Surrogate-model predictions (not calculations):

At the ML-r2SCAN+rVV10 with HSE06 band edges level, AlB2-type ThNi$_2$(0001) on top of orthorhombic Si$_2$N$_2$O(010) (remark: this method failed a lab check) shows a Φ$_{Bn}$ of 4.08 eV. According to ML-r2SCAN+rVV10, Pnma GeS(001) on I-4 ZnGa2S4(100) (remark: this method failed a lab check) has a work of separation per unit area of 0.24 J/m^2. At the ML-r2SCAN with HSE06 band edges level, a nickel self-interstitial (Ni$_{i}$) in nickel oxide NiO$_2$ in Pnma, no. 62 (remark: further charges may be stable) shows an E(+1/0) - E$_{VBM}$ of 1.75 eV. According to ML-r2SCAN+rVV10, Rb2Li2ZrTe4 in C222 has a B$_0$ of 18.0 GPa. According to ML-optB86b-vdW, V$_5$Mn$_{15}$Se$_2$S$_6$ in I4/mmm, no. 139 has a predicted band gap E$_g$ of 0.00 eV. According to ML-r2SCAN+rVV10, glassy gallium-phosphorus-selenium (13 at.% Ga, 20 at.% P and 67 at.% Se) (remark: a learned potential made the glass) has an energy of formation ΔE$_f$ of -0.18 eV atom⁻¹. According to ML-r2SCAN+rVV10 with HSE06 band edges, the chalcopyrite MgGeAs$_2$(001)/monoclinic In$_6$S$_7$(001) heterojunction has a valence band offset of MgGeAs$_2$ with respect to In$_6$S$_7$ of -0.09 eV. At the ML-r²SCAN level, the copper oxide Cu$_2$O in Cmcm, no. 63 shows an ε$_∞$ of 7.53. According to ML-HSE06 + spin-orbit coupling, the junction between AlAs and Al$_{0.8125}$Ga$_{0.1875}$As$_{0.125}$P$_{0.875}$, coherently strained to (110)-oriented In$_{0.25}$Ga$_{0.75}$P (remark: this method failed a lab check) has a conduction band offset of Al$_{0.8125}$Ga$_{0.1875}$As$_{0.125}$P$_{0.875}$ with respect to AlAs of 0.04 eV. At the ML-r²SCAN level, the samarium nickel manganese oxide Sm$_2$NiMnO$_6$ in P2$_1$/c, no. 14 (remark: 4f levels left out) shows a predicted band gap E$_g$ of 1.64 eV. According to ML-r2SCAN+rVV10, the (10-1) surface of S17Se12 in P1 has a specific surface energy of 0.15 J/m^2. According to ML-r²SCAN, Br-doped Ag at 600 K has an intergranular segregation free energy of -0.53 eV. At the ML-HSE level, the lithium mercury chloride Li$_2$HgCl$_4$ in P$\bar{4}$2m, no. 111 shows a predicted band gap E$_g$ of 3.99 eV. According to ML-HSE06 + spin-orbit coupling, InAs0.875Sb0.125/GaSb on InP(001) (remark: this method failed a lab check) has a conduction band offset of GaSb with respect to InAs$_{0.875}$Sb$_{0.125}$ of 1.03 eV. According to ML-r2SCAN+U and HSE06, CeCoP$_2$O$_8$ in C2/m, no. 12 has an ε(0) of 13.9. At the ML-r2SCAN+U and HSE06 level, the sodium tin vanadium oxide NaSn$_2$VO$_6$ in C2/c, no. 15 shows an ε$_∞$ of 3.61.